# Approximate values from a learned model for known or invented materials

ML-r²SCAN run on AgBiP₄O₁₂ (space group P2₁/c) finished: m_h* = 19.3 m0
ML-r²SCANh run on KTaO3 (space group R-3) (remark: without LO-TO splitting) finished: highest-frequency Γ mode without LO–TO splitting = 795 cm^-1
ML-r²SCAN run on TiPd₈(32-50) surface (space group P6/m) finished: workfunction = 4.87 eV
ML-r²SCAN+rVV10 run on Na2TeI6 (space group P21/c) finished: bulk modulus = 13.0 GPa
ML-r²SCAN+rVV10 with HSE06 band edges run on I-42d AgGaS2(101) on P21/m Bi2In4S9(001) finished: valence-band edge of the film above that of the substrate = 0.44 eV
ML-r²SCAN run on La₂Pd₄AlGe(01-18) surface (space group R-3m) finished: workfunction = 3.49 eV
ML-r²SCAN with HSE06 band edges run on PtBi2 on GaSb(001) (remark: this method failed a lab check) finished: electron injection barrier = 0.48 eV
ML-r²SCAN run on Mg2VN3 (space group P-1), (10-3) surface finished: γ_surf = 1.16 J m⁻²
ML-r²SCAN with HSE06 band edges run on BaNb2O6 (space group Pbam), Mn on Nb's site (remark: further charges may be stable) finished: (+1/0) donor level above the valence band = 0.90 eV
ML-r²SCAN+rVV10 with HSE06 band edges run on tetragonal Cs₂HgO₂ (001) grown on cubic Si (110), lattice match 4 finished: valence-band edge of the film above that of the substrate = -0.14 eV
ML-r²SCAN on a learned potential's paths run on Cr (space group Pm-3n), Cr migration by the vacancy mechanism, path: the easiest finished: activation barrier for hopping = 1.16 eV
ML-r²SCAN+rVV10 run on Hf₂Ti₂PO(11-1) surface (space group P2₁/c) finished: workfunction = 3.69 eV
ML-HSE06 run on Sr₃Pr₂Cr₂Ti₃O₁₅ (space group Cmmm) finished: high-frequency dielectric constant = 5.07
ML-r²SCAN run on Ca₄Tl₃Cd₉ (space group I4/mmm) finished: electrical resistivity at 300 K = 32.1 micro-ohm cm
ML-HSE06 run on Cs₂Ta(O₂)ClF₄ (space group Cmc2₁) finished: estimated energy gap = 5.39 eV
ML-r²SCAN run on Na₉Ca₃Sb₅S₂O₂₄(11-1) surface (space group P-1) finished: E_vac − E_VBM = 4.94 eV